# Estimates from a network trained on simulations for known or invented materials (not first-principles results)

We ran ML-DFT (PBEsol) on W2Si (space group I4/mcm) and found that its energy of formation is -0.18 eV/atom.
We ran an ML model of a dielectric-dependent hybrid + SOC on BaTiO3/SrHfxSn1−xO3 (x = 0.75) grown on BaTiO3(001) (remark: this method failed a lab check) and found that its hole barrier from the first layer into the second is 0.95 eV.
We ran ML-r2SCAN meta-GGA on AgMg2NaS4 (space group Cm) (at 300 kelvin) and found that its isotopically pure lattice thermal conductivity is 1.82 W/(m K).
When the monoclinic NiWO4(010)/monoclinic TiS3(001) interface is calculated with ML-r²SCAN+rVV10 with HSE06 band edges, the valence offset (film less substrate) is -1.33 eV.
When InP/In0.5Al0.4375Ga0.0625As grown on Si(001) is calculated with ML-HSE06 + SOC (remark: this method failed a lab check), the electron barrier from the first layer into the second is 0.16 eV.
We ran ML-r²SCAN+rVV10 with HSE06 band edges on a cubic ScSe(100) contact on tetragonal AlInP2(100) [zincblende (110)], lattice match 2 (remark: this method failed a lab check) and found that its electron barrier is 1.00 eV.
When the hexagonal ZnO(11-20)/cubic Si(111) interface, lattice match 3 is calculated with ML-r²SCAN+rVV10 with HSE06 band edges, the valence offset (film less substrate) is -2.06 eV.
When Na2CoScO4 (space group R-3m) is calculated with ML-r²SCAN+U, the shear modulus is 89 GPa.
When Lu3Rh4 (space group R-3) is calculated with ML-r2SCAN meta-GGA, the bulk modulus is 142 GPa.
When Cs2CrF6 (space group I-43d) is calculated with ML-r²SCAN+U and HSE06, the static permittivity is 5.77.
When HgInMoO4 (space group Imma) is calculated with ML-r²SCAN+U, the estimated band gap is 0.42 eV.
We ran ML-r²SCAN with HSE06 band edges on TiPt8 in contact with AlGaN2(0001) (remark: this method failed a lab check) and found that its electron barrier is 2.48 eV.
We ran ML-r2SCAN meta-GGA on niobium in nickel at 400 K and found that its free energy of segregation to grain boundaries is -0.62 eV.
We ran ML-r2SCAN meta-GGA on Ba3Zn2Sn3 (space group Cmcm) and found that its estimated band gap is 0.00 eV.
We ran ML-HSE06 hybrid DFT on CuMg(ONa)3Cl (space group P21/m) and found that its electronic permittivity is 3.03.
When 3C-Ag(110) on tetragonal CuInSe2(110) is calculated with ML-r²SCAN+rVV10 (remark: this method failed a lab check), the work of separation is 1.10 J/m².
We ran ML-r2SCAN meta-GGA on YMg4Rh5 (space group P4/mmm) and found that its mean linear thermal expansion at 300 K is 11.4 ppm/K.
When Pb3MoO6 (space group P21/c) is calculated with ML-r²SCAN+rVV10, the energy of formation is -1.67 eV/atom.
When amorphous Ca39Si35Ge26 oxide is calculated with ML-r2SCAN meta-GGA (remark: a learned potential made the glass), the static dielectric constant is 8.5.
When zinc silicon diarsenide (space group C222) is calculated with ML-r²SCAN, quasi-harmonic to first order, the mean linear thermal expansion at 300 K by r2SCAN is 6.6 10⁻⁶/K.
When amorphous Ta0.62Hf0.38Ox is calculated with ML-r²SCAN with HSE06's shift (remark: a learned potential made the glass; this method failed a lab check), the estimated Tauc gap is 4.77 eV.
When Cu3Ga3Al (space group P3m1) is calculated with ML-r2SCAN meta-GGA, the energy of formation is -0.10 eV/atom.
When AgAlMn2O6 (space group C2/c) is calculated with ML-r2SCAN meta-GGA, the mean electron mass is 3.3 m_e.
When a Si4SbTe2(0001) slab (space group R3m) is calculated with ML-r2SCAN meta-GGA, the surface energy is 0.06 J/m2.
We ran ML-r²SCAN+rVV10 with HSE06 band edges on the α-GaF3(11-20)/trigonal SiO2(10-10) interface and found that its valence offset (film less substrate) is -2.13 eV.
When Ta6Cu5Si5Mo4 (space group Pmma) is calculated with ML-r2SCAN meta-GGA, the bulk modulus is 226 GPa.
We ran ML-r²SCAN+rVV10 on Y4Sc4Se7SF8 (space group R-3m) and found that its estimated band gap is 1.64 eV.
When Y2In2SeS3 (space group P3m1) is calculated with ML-r²SCAN+rVV10, the estimated band gap is 0.99 eV.
When AgBe2BSe4 (space group I-42m) is calculated with ML-DD-RSH-CAM with spin-orbit coupling, the estimated band gap is 3.36 eV.
We ran ML-r²SCAN+rVV10 on Li2HfTeO6 (space group R3) and found that its shear modulus is 97 GPa.
We ran ML-DD-RSH-CAM on interstitial F in CsBF4 (space group Pnma) (remark: further charges may be stable) and found that its transition level above valence band (0/-1) is 5.67 eV.
We ran ML-r2SCAN meta-GGA on a neutral O vacancy in CaNbO3 (space group Pnma) (O-rich) and found that its defect formation energy is 6.23 eV.